crystal & symmetry & system & functional & result \\
\hline
Ir5Sn6Bi & I4mm & - & ML-DFT (r2SCAN) & unscreened plasma frequency ωp from the r²SCAN functional 1.56 eV \\
bismuth (Bi) & R-3m & single tin impurity atom & ML-r2SCAN+rVV10 & enthalpy of dissolution of the solute from its elemental form 0.24 eV \\
AlU4N3 & P63/mmc & - & ML-r2SCAN+rVV10 & G 78 GPa \\
RuC3IBr3N4O4 & Pmna & - & ML-r2SCAN+rVV10 & K0 12.8 GPa \\